Estimated by a model fitted to DFT

ML-estimated r²SCAN+rVV10 predicts that the TaN-terminated ε-TaN-type TaN(11−21)/Mo(110) interface (remark: this method has passed no lab check, and failed one on pairs that react) has a work of separation W<sub>sep</sub> of 3.59 J/m^2.
ML-estimated r²SCAN+rVV10 gives YB<sub>4</sub>(100) on Ge(111) (remark: this method failed a lab check: work of separation) a work of separation W<sub>sep</sub> of 2.69 J/m^2.
ML-estimated r²SCAN+rVV10 gives monoclinic ZrO<sub>2</sub>(110) on RbHoSe<sub>2</sub>(0001) a work of separation W<sub>sep</sub> of 0.28 J/m^2.
ML-estimated r²SCAN+rVV10 gives Cu(111) on Pd<sub>3</sub>P<sub>2</sub>S<sub>8</sub>(0001) (remark: this method failed a lab check: work of separation) a work of separation W<sub>sep</sub> of 0.57 J/m^2.
ML-estimated r²SCAN+rVV10 predicts that CdTe(110) on AlGaAs<sub>2</sub>(112) [zincblende (110)] has a work of separation W<sub>sep</sub> of 0.46 J/m^2.
ML-estimated r²SCAN+rVV10 gives HfGe<sub>2</sub>(010) on SeO<sub>2</sub>(100) (remark: this method failed a lab check: work of separation) a work of separation W<sub>sep</sub> of 1.64 J/m^2.
ML-estimated r²SCAN+rVV10 predicts that Ca<sub>3</sub>VN<sub>3</sub>(100) on monoclinic HfZrO<sub>4</sub>(001) [ferroelectric hafnia (100)] has a work of separation W<sub>sep</sub> of 1.53 J/m^2.
ML-estimated r²SCAN+rVV10 predicts that Cmcm Ta3N5(001) on Ima2 Ca2Ga2O5(010) has a work of separation W<sub>sep</sub> of 1.87 J/m^2.